compound & functional & remark & result \\
\hline
NaNbO₃/LaScO₃ interface on PbHfO₃(001) & an ML model of a dielectric-dependent hybrid + spin-orbit coupling & this method failed a lab check & CBO (LaScO₃ relative to NaNbO₃) 2.9 eV \\
β-AlGaO₃/β-Al₁.₅Ga₀.₅O₃ interface on β-Ga₂O₃(010) & an ML model of a dielectric-dependent hybrid + spin-orbit coupling & this method failed a lab check & CBO (β-Al₁.₅Ga₀.₅O₃ relative to β-AlGaO₃) 0.4 eV \\
β-Al₀.₂₅Ga₁.₇₅O₃/β-Al₀.₂₅Ga₁.₇₅O₃ interface on β-Al₀.₇₅Ga₁.₂₅O₃(010) & an ML model of a dielectric-dependent hybrid + spin-orbit coupling & this method failed a lab check & CBO (second layer relative to the first layer) 0.0 eV \\
Ca0.5Pb0.5Hf0.25Sn0.75O3/Ca0.5Pb0.5ZrO3 on KSbO3(001) & an ML model of a dielectric-dependent hybrid + spin-orbit coupling & this method failed a lab check & CBO (Ca₀.₅Pb₀.₅ZrO₃ relative to Ca₀.₅Pb₀.₅Hf₀.₂₅Sn₀.₇₅O₃) 0.5 eV \\